Estimated by a model fitted to DFT

Crystal & Symmetry & Case & Functional & Remark & Result \\
\hline
4H-SiC & P63mc & Ag on C's site next to Ti on Si's site & ML-estimated HSE & shallow levels aren't counted & (-2/-3) triple acceptor level above the valence band 2.79 eV \\
beta-Ga2O3 & C2/m & Se on O's site next to Si on Ga's site & ML-predicted HSE & shallow levels aren't counted & (+3/+1) transition level above the valence band 1.01 eV \\